{"compound": "In3Sr4Ge2O10", "space_group": "C2", "system": "(100)-oriented surface", "method": "ML-DFT (r2SCAN)", "ionization potential [eV]": 4.31}
{"compound": "Li5LaS4", "space_group": "Immm", "system": "(011) surface", "method": "ML-DFT (r2SCAN)", "ionization potential [eV]": 5.00}
{"compound": "Mn4U3Rb6Br21F5", "space_group": "P-1", "system": "(112)-oriented surface", "method": "ML-r2SCAN+U", "ionization potential [eV]": 5.49}
{"compound": "Ba2Y(CO3)2F3", "space_group": "Pbcn", "system": "(110) surface", "method": "ML-DFT (r2SCAN)", "ionization potential [eV]": 5.90}
{"compound": "Ga5O6N", "space_group": "P63mc", "system": "(10-10)-oriented surface", "method": "ML-r2SCAN+rVV10", "ionization potential [eV]": 6.70}
{"compound": "LuS2H", "space_group": "Cmc21", "system": "(100)-oriented surface", "method": "ML-r2SCAN+rVV10", "ionization potential [eV]": 6.03}
{"compound": "Cs2WO4 (cesium tungsten oxide)", "space_group": "C2/m", "system": "(101)-oriented surface", "method": "ML-DFT (r2SCAN)", "ionization potential [eV]": 5.57}
{"compound": "CaNd2NiO5 (calcium neodymium nickel oxide)", "space_group": "Immm", "system": "(010)-oriented surface", "method": "ML-r2SCAN+U", "remark": "4f levels left out", "ionization potential [eV]": 5.60}